Task: estimate the ML-r²SCAN+rVV10 result for In (101) on IrO$_2$ (101).
Answer: interfacial separation 1.60 Å

Task: estimate the ML-r²SCAN+rVV10 result for Ag (001) on C-terminated W$_2$C (110).
Answer: interfacial separation 2.00 Å

Q: What does ML-r²SCAN+rVV10 give for Al$_3$Sc (111) on Ta-terminated Ta$_2$N (0001)?
A: The interfacial separation is 2.24 Å.

Q: What does ML-r²SCAN+rVV10 give for Pd(001) on SnO2-ended BaSnO3(001) (cubic perovskite structure)?
A: The interfacial separation is 2.08 Å.

Q: What does ML-r²SCAN+rVV10 give for Mg(0001) on Pd2Si(11−21) (Fe2P structure)?
A: The interfacial separation is 1.92 Å.

Task: estimate the ML-r²SCAN+rVV10 result for Pt$_3$Sn (111) on CaO (110).
Answer: interfacial separation 2.40 Å

Task: estimate the ML-r²SCAN+rVV10 result for Re (0001) on NbN (001).
Answer: interfacial separation 2.17 Å

Task: estimate the ML-r²SCAN+rVV10 result for Hf (0001) on rutile-type TiO$_2$ (101).
Answer: interfacial separation 1.14 Å

Q: What does ML-r²SCAN+rVV10 give for Fe (110) on W-terminated W$_2$B (001)?
A: The interfacial separation is 2.14 Å.

Task: estimate the ML-r²SCAN+rVV10 result for Na (110) on RhSi (001).
Answer: interfacial separation 2.13 Å

Q: What does ML-r²SCAN+rVV10 give for Cr (110) on NiGe (011)?
A: The interfacial separation is 1.90 Å.

Task: estimate the ML-r²SCAN+rVV10 result for Al (111) on Si-terminated Ti$_3$SiC$_2$ (0001).
Answer: interfacial separation 2.17 Å

Q: What does ML-r²SCAN+rVV10 give for Al (001) on B-terminated HfB$_2$ (0001)?
A: The interfacial separation is 1.86 Å.

Task: estimate the ML-r²SCAN+rVV10 result for Ca(001) on Mo-ended Mo2B(001) (CuAl2 structure).
Answer: interfacial separation 2.65 Å

Task: estimate the ML-r²SCAN+rVV10 result for Na (110) on C-terminated W$_2$C (110).
Answer: interfacial separation 1.88 Å

Q: What does ML-r²SCAN+rVV10 give for Mg (0001) on TiC (110)?
A: The interfacial separation is 1.80 Å.

Task: estimate the ML-r²SCAN+rVV10 result for Os (0001) on CaO (110).
Answer: interfacial separation 2.31 Å

Q: What does ML-r²SCAN+rVV10 give for Bi (0001) on Ta$_2$O$_5$ (110)?
A: The interfacial separation is 2.36 Å.

Q: What does ML-r²SCAN+rVV10 give for Pb(111) on IrO2(100) (rutile structure)?
A: The interfacial separation is 1.60 Å.

Task: estimate the ML-r²SCAN+rVV10 result for Co (0001) on Sr-terminated SrVO$_3$ (001).
Answer: interfacial separation 2.97 Å

Task: estimate the ML-r²SCAN+rVV10 result for CuZn (110) on YTaO$_4$ (010).
Answer: interfacial separation 2.30 Å

Task: estimate the ML-r²SCAN+rVV10 result for Sn (100) on WO$_3$ (001).
Answer: interfacial separation 1.98 Å

Q: What does ML-r²SCAN+rVV10 give for Sr (001) on ZrC (110)?
A: The interfacial separation is 2.14 Å.

Q: What does ML-r²SCAN+rVV10 give for Pb(111) on Ti-ended Ti3AlC2(0001) (312 MAX structure)?
A: The interfacial separation is 2.50 Å.

Q: What does ML-r²SCAN+rVV10 give for Ni (001) on B-terminated MgB$_2$ (0001)?
A: The interfacial separation is 1.61 Å.

Q: What does ML-r²SCAN+rVV10 give for CoAl (110) on Ca-terminated CaSnO$_3$ (010)?
A: The interfacial separation is 2.33 Å.

Q: What does ML-r²SCAN+rVV10 give for Rh (001) on Sn-terminated Ti$_2$SnC (0001)?
A: The interfacial separation is 2.06 Å.

Task: estimate the ML-r²SCAN+rVV10 result for CuAu (101) on Al-terminated Ta$_2$AlC (0001).
Answer: interfacial separation 2.08 Å

Task: estimate the ML-r²SCAN+rVV10 result for Al (111) on Ta$_2$C (01$\bar{1}$1).
Answer: interfacial separation 2.15 Å

Task: estimate the ML-r²SCAN+rVV10 result for Hf (0001) on CeO$_2$ (110).
Answer: interfacial separation 1.16 Å

Task: estimate the ML-r²SCAN+rVV10 result for TiN(001) on Ti2N(110) (anti-rutile structure).
Answer: interfacial separation 1.89 Å

Q: What does ML-r²SCAN+rVV10 give for Rh(001) on MoSi2(001) (molybdenum disilicide structure)?
A: The interfacial separation is 1.64 Å.